A fitted model's guesses for materials that may not exist (not calculations):

We ran ML-r2SCAN+rVV10 on AgTa2Ce4Te7 (P4mm, #99) and found that its modulus of rigidity is 33.0 GPa. We ran ML-r2SCAN+rVV10 with HSE06 band edges on La2Hf2O7 (110) on top of CuGaS2 (110) and found that its valence band lineup (La2Hf2O7 measured from CuGaS2) is -2.12 eV. When the (021) face of WTi3Sc4N8 (Pmmn, #59) is calculated with ML-DFT (r2SCAN), the E_vac − E_F is 2.92 eV. We ran ML-hybrid DFT (HSE06) on C13H22Ti2N2Zn (P-1) and found that its estimated energy gap is 3.30 eV. When HfSrP4 (Pmma, #51) is calculated with ML-DFT (r2SCAN), the B_0 is 64 GPa. We ran ML-r2SCAN+rVV10 on ScNiBi (100) grown on Ru (0001) (remark: this method failed a lab check) and found that its separation work is 3.27 J/m2. We ran ML-DFT (r2SCAN) on Li2Ga2Se3S (C2) and found that its static dielectric constant κ is 7.9. We ran ML-DFT (r2SCAN) on the (114) face of Ga9Pt2Tm3 (Immm, #71) and found that its E_vac − E_F is 4.14 eV. When amorphous SiO2/HfO2 with a mixed-oxide dipole layer (50% B, 50% La) is calculated with ML-DFT (r2SCAN) (remark: a learned potential made the glass; this method failed a lab check; the HfO2 is largely crystalline), the ΔV_th is -0.466 V. When Os(0001) on BaO-ended BaZrO3(001) (cubic perovskite structure) is calculated with ML-r2SCAN+rVV10 with HSE06 band edges, the n-type Schottky barrier is 2.42 eV. We ran ML-DFT (r2SCAN) on a film of crystalline Ta3MoC4 on a-ZrO2 (remark: a learned potential made the glass) and found that its unrelaxed interfacial separation energy per unit area is 1.95 J/m2. When Cu3NbS4 (110) on top of trigonal SiO2 (10-10) is calculated with ML-r2SCAN+rVV10 with HSE06 band edges, the valence band lineup (Cu3NbS4 measured from SiO2) is 3.20 eV.